Machine-learning estimates, not calculations

monoclinic HfO2 (P21/c), vacancy of O next to interstitial Fe; surrogate DFT-HSE06; E_bind (energy released on pairing) for Fermi level at the host's own trapped hole's level -1.48 eV